Estimates, from a fitted model

For each compound: ML-estimated band gap energy [eV]; ML-estimated atomic volume [Å³]; ML-estimated bulk modulus K [gigapascals]; ML-estimated melting point [K]
BaK₂S₆Ti₂: 1.45 25.5 30.2 1217
K₀.₇Cs₀.₃YS₂ (R3̄m): 3.91 26.7 45.9 1857
MgTm₂Se₃.₈S₀.₂: 2.58 26.6 62 1746
Dy₂O₅S₂Ti₂: 1.85 14.83 129 1974
O₇Re₂Zn₂: 0.21 10.90 209 1537
InS₄Tl₃: 1.45 25.7 27.1 911
Ca2Mg0.75Si2Ni0.25O7: 5.62 12.77 105 1796
Cd₀.₉₂Be₀.₀₈Te: 1.69 32.3 43.2 1229
RbGdZnSe3 (Cmcm): 2.85 28.7 29.0 1465
NaLaGeS4: 3.28 24.3 32.8 1261
HfIn2S5: 1.59 21.3 64 1426
Rb₁.₉₂N₀.₀₈H₀.₄₈TeCl₆: 2.60 28.7 14.1 716
Al₁.₉₅Ga₀.₀₅O₃: 8.48 8.66 244 2112
V₀.₁₇₈₈Fe₂.₈₀₁₂O₄: 1.56 10.32 182 1662
CaAl2SnSe6: 2.14 26.4 33.2 1133
OsS₆Zn₂: 1.16 18.62 65 1152
BaGa1.94Bi0.06O3S: 3.89 17.83 72 1643
In0.1Ga0.9As: 1.26 23.1 72 1332
Li₀.₅GePb₁.₇₅S₃.₉₄Se₀.₀₆: 2.00 24.0 34.7 1014
Ag₂Ge₃S₈Zn (P2₁/c): 2.56 21.7 36.6 962
Ga₁₀Pb₆S₂₁ (C2/m): 2.35 23.5 34.7 1180
In2Bi9Cl3O15: 2.59 17.08 59 1208
PSe₅: 1.89 27.8 12.9 499
Ni₂Se₄Sn: 0.55 19.92 72 1078